Crystal	Space group	Theory	Universal elastic anisotropy index
Y₂Co₄CuGe₃	P4̄m2	ML-DFT-r2SCAN	0.35
V3Mo4	R-3	ML-DFT-r2SCAN	0.69
Cd₃Sn₄HgAs₆P₂	P1	ML-r2SCAN+rVV10	0.70
Nb₄Al₁₁	P1̄	ML-DFT-r2SCAN	0.34